cubic PdMoP(100) surface in F4̄3m was studied in ML-DFT (PBEsol), where its vacuum work function equals 4.54 eV.